- amorphous Hf51Si27Mg17B5 oxide: ML-r2SCAN+rVV10 (remark: a learned potential made the glass) ρ 6.35 g cm⁻³
- non-crystalline Si0.86Sc0.14O0.261N1.113: ML-r2SCAN+rVV10 (remark: a learned potential made the glass) ρ 3.06 g cm⁻³